We used a machine-learned model to estimate what the named method would give for every value below; these are not calculations or measurements. Some random noise has been added.

Surrogate HSE06 | Sb substituting for Te in the first coordination shell of Ni at a site normally held by Te in monolayer MoTe2 | pair dissociation energy (energy needed to split the neutral pair into isolated neutral defects) | 0.77 eV
Turning to the NS2V complex in Si, the surrogate HSE06 total neutral-cluster binding energy amounts to 8.15 eV.
The neutral binding energy (referenced to the two isolated neutral defects, positive if pairing is favoured) obtained with surrogate HSE06 for the Sc interstitial and the Zr_i defect on neighbouring sites in GeO2 (P3121) is 1.0 eV.
The value we adopt for the surrogate r2SCAN minimum segregation energy (interface minus semiconductor interior, at the most favourable site) of La (fcc) on Ge(001) with Be at a site normally held by Ge at the interface (remark: an idealized interface) is -1.35 eV.
The value we adopt for the surrogate r2SCAN relaxed work of separation (impurity left on the energetically preferred surface) of the Tl(0001)-on-ζ-Fe2N-type W2C(111) interface carrying F impurities at 1.1e15 cm⁻² (remark: not checked against measurements) is 0.64 J/m².
Property: binding energy (drop in energy from two distant neutral defects to one neutral pair); system: the V_Sc defect paired with a single Mg atom replacing Sc at nearest-neighbour distance in bixbyite Sc2O3; surrogate HSE06 value: -1.17 eV.
For an interface between Ba and Si(001) containing the Ni interstitial (remark: an idealized interface), the interface segregation energy (lowest-energy interface site minus semiconductor bulk site) expected from surrogate r2SCAN is -0.96 eV.
This section concerns the Pd2Si/Ge(111) heterointerface hosting the As-on-Ge substitution (remark: an idealized interface), whose interfacial segregation energy in surrogate r2SCAN is -0.6 eV.
Surrogate r2SCAN predicts the energy of segregation (dopant at the optimal interface site minus dopant in the semiconductor) for the HfGe2/Si(001) interface with the vanadium interstitial (remark: an idealized interface) to be -1.5 eV.
With exchange and correlation described by surrogate r2SCAN, the best-site segregation energy for one Te atom in place of a host Si atom at the boundary between SiGe(001) and a film of Mo2C (ζ-Fe2N type) (remark: an idealized interface) is -2.4 eV.
Note on a single C interstitial at the SiGe(001) face beneath a layer of amorphous SiO1.22N0.52 (remark: an idealized interface; a learned potential made the glass): interface segregation energy with surrogate r2SCAN is -1.7 eV.
Going by surrogate r2SCAN, the work of separation for a film of Au(001) on VB(111) (CrB structure) with an amount of H equivalent to 1/3 ML at the interface (remark: not checked against measurements) should be about 2.02 J/m².
In surrogate HSE06, the defect-pair binding energy (all species neutral, positive for attraction) associated with a single Cr interstitial as a nearest neighbour of one La atom in place of a host Ga atom in wurtzite GaN is about 0.88 eV.
The surrogate HSE06 number for the complex binding energy (sum of the two neutral formation energies minus that of the neutral pair) of Ag substituting for Ge paired with one Ag atom in place of a host Si atom at nearest-neighbour distance in SiGe, ordered as zinc blende (the real alloy is random) is 0.9 eV.
Checked the surrogate HSE06 binding energy (cost of moving the two defects far apart, all species neutral) for Li occupying one Ge site and Mg at a site normally held by Ge on neighbouring sites in Ge and got 1.9 eV.
Evaluating the segregation energy (energy change on moving the dopant from inside the semiconductor to its most stable interface site) for the Mg-on-Si substitution at the buried interface of amorphous Nb0.9Ti0.1O2.45-covered SiGe(001) (remark: an idealized interface; a learned potential made the glass) with surrogate r2SCAN gives about -2.1 eV.
In the surrogate r2SCAN+rVV10 description of rutile-type IrO2(100) coated with AgMg(110), with Si at a dose of 8.3e14 cm^-2 at the boundary (remark: this method has passed no lab check, and failed one on pairs that react), the relaxed separation work (lower of the values for leaving the impurity on the film or on the substrate) is about 2.1 J/m2.
Entry for the nearest-neighbour pair of the Mo adatom and substitutional S on the Mo site in monolayer MoTe2: surrogate HSE06 pair stabilization energy (energy saved by combining two neutral defects into a neutral complex) = 2.9 eV.
